Rough figures, taken from calculations and perturbed at random

alpha-Al2O3 (R-3c), substitutional Si on the Al site paired with Zn occupying one Al site at nearest-neighbour distance / approximate HSE06 / binding energy in the neutral charge state 7.35 eV
baddeleyite-type HfO2, aluminum atom occupying a hafnium site next to a Cu_i interstitial / approximate HSE06 / binding energy for E_F pinned at mid-gap 1.25 eV
m-ZrO2, fluorine in place of one oxygen atom next to a vacancy on the oxygen site / approximate HSE06 / energy gain upon F_O(+1) + v_O(-1) → F_O–v_O(0) 0.39 eV
cubic Y2O3, empty Y lattice site paired with the O vacancy at nearest-neighbour distance / approximate HSE06 / binding energy when E_F lies at mid-gap 2.8 eV
4H-SiC (P63mc), As_Si-Ti_Si pair / approximate HSE06 / complex binding energy with E_F at the valence band's top -0.24 eV
SiO2 (P3221), mobile interstitial Pt in charge state +2, α-quartz / approximate r2SCAN / rate-limiting migration barrier (along [0 0 1]) 0.68 eV
LaAlO3, S(i) with charge -2, rhombohedral / approximate r2SCAN / long-range migration barrier (in all three dimensions) 2.6 eV
diamond cubic Si (Fd-3m), 1NN complex of the Bi-on-Si substitution with the N_Si substitutional defect / approximate HSE06 / neutral-state association energy 1.87 eV
hexagonal La2O3, Y on the La site next to interstitial H / approximate HSE06 / binding energy (attraction positive) for Y_La(0) + H_i(+1) → Y_La–H_i(+1) 0.22 eV
HfZrO4 (Pc), mobile interstitial Au, q = -1, ordered ferroelectric / approximate r2SCAN (remark: In r2SCAN a form with the displaced host atom further from the guest, or the host further rearranged, lies up to 0.1 eV below the lowest compact form) / migration energy (along [1 0 0]) 1.1 eV
wurtzite GaN, substitutional Ge on the Ga site immediately neighbouring an empty Ga lattice site / approximate HSE06 / complex binding energy, Ge_Ga(+1) + v_Ga(0) → Ge_Ga–v_Ga(+1) 0.24 eV
ZnTe, -2 state of Cd on Zn moving with a neighbouring V_Zn, zinc-blende / approximate HSE06 / energy barrier for diffusion (excluding formation) (in all three dimensions) 1.2 eV